According to ML-DFT-r2SCAN, ZnHf2O5 in P63cm has an optical permittivity ε_opt of 4.11. At the ML-DFT-HSE06 level, O4SSc2Si in Pmmm shows an optical permittivity ε_opt of 4.14. At the ML-DFT-HSE06 level, As2CrKSe6 in C2 shows an optical permittivity ε_opt of 6.67. At the ML-DFT-r2SCAN level, As2CoFeTaTi in P-1 shows a r2SCAN high-frequency relative permittivity of 20.7. According to ML-r2SCAN and r2SCAN+rVV10, BiS6Sb3 in R3m has an optical permittivity ε_opt of 15.0. At the ML-r2SCAN+U and HSE06 level, Ba2Cd(PO4)2 in P21/c shows an optical permittivity ε_opt of 2.80. At the ML-DFT-r2SCAN level, Ag2SSiTe2 in Cmc2_1 shows an optical permittivity ε_opt of 9.3. At the ML-DFT-r2SCAN level, RbLuBeSe3 in Cmcm shows a r2SCAN high-frequency relative permittivity of 4.88. At the ML-HSE06, on the structure from r2SCAN+U level, Cu2Ti2SnO8 in C2/m shows an optical permittivity ε_opt of 4.61. At the ML-DFT-HSE06 level, BrF20I3 in Ama2 shows an optical permittivity ε_opt of 2.20. According to ML-DFT-r2SCAN, AgAl5In4Sb2Te12 in P-42m has an optical permittivity ε_opt of 9.7. According to ML-r2SCAN and r2SCAN+rVV10, Cd8Se7S in F-43m has an optical permittivity ε_opt of 6.42.